Estimates, from a fitted model

For each compound: ML-estimated band gap [electron-volts]; ML-estimated room-temperature thermal conductivity [W/(m K)]; ML-estimated electronic dielectric constant
AgBa₃TaO₆ (R3̄c) 3.26 1.0 4.24
NiAsSe₃ 0.89 2.9 12.2
Na6Mn3Ga4Ge8S20 2.31 1.2 5.7
Cs₃GaSb₂ (P2₁/c) 1.04 0.64 6.6
AgSiF₆ 2.65 2.5 2.41
WS₈I₆ 1.47 1.1 6.3
CsSbSe₀.₀₈S₁.₉₂O₈ 4.17 1.3 2.87
Rb2SiBi2S6 1.80 0.50 6.0
TlLiS₂ 2.16 2.3 5.5
CsPbI₂.₆₂Cl₀.₃₈ (Pnma) 1.89 0.24 4.93
GaAs₀.₈Sb₀.₂ 0.96 12 12.0
Sr₂PbSe₀.₆O₃.₄ 2.41 1.2 4.35
SrCd₂As₀.₄P₁.₆ 1.19 2.8 10.5
CsBaB₅O₉ 4.69 2.5 2.59
SmFe(SbS4)2 1.09 1.3 9.1
Ca₄LaB₂.₉₇N₀.₀₃O₁₀ 6.17 2.2 3.02
CdSi3AgBO9 4.49 1.8 2.78
BeCuGe₂P₄ 1.31 13 11.7
In0.5N0.5Ga0.26As0.74 0.80 5.1 10.4
Mn₀.₉Ca₀.₁S 2.51 2.3 6.9
Cs₂Te₀.₃₉S₀.₆₁Cl₆ 2.75 0.49 3.29
Cu₀.₆₂₇Ag₁.₄₆₃Zn₁.₀₆Ge₀.₉₅Se₄ 1.45 0.73 8.0
Al₂W₃O₉ 1.03 7.3 6.1
Mn₀.₀₄Zn₀.₉₆Sb₂O₆ 3.12 21 3.96
InH6Ga0.2C1.8SeBr3 2.69 0.9 3.44
P₂.₉₈Sb₀.₀₂O₇F 7.32 2.8 2.33
Cs18CaMnAl3Sb11 0.98 0.46 6.6
Mg0.776Ga1.98Fe0.194O4 (Fd-3m) 3.77 7.4 3.41
SmTl2GaSe4 1.58 0.50 8.1
LiCa₂BCl₂O₃ 6.84 2.4 2.66
Li₃Nb₃Cu₁₄SiS₁₈ 2.19 1.5 6.2
Bi₆Mg₃Sb₂Ge₂Te₁₇ 0.31 0.61 25.9